Estimates, from a fitted model

Columns: ML-estimated energy gap [eV]; ML-estimated dielectric constant
Rb2NaInCl6: 4.6 7.1
Al1.97In0.03O3: 8.0 10.3
Li₃P₃Ag₂S₇O₂₄: 3.7 6.6
K₆HgTe₄: 1.9 8.2
AgSbZrO₄: 3.1 19.2
CrCl₀.₁₅Br₂.₈₅: 1.6 6.1
Ba₁.₉Sr₀.₁In₂O₅: 3.0 14.4
Cu₀.₉₆Tl₀.₀₄CrHfS₄: 1.0 20.8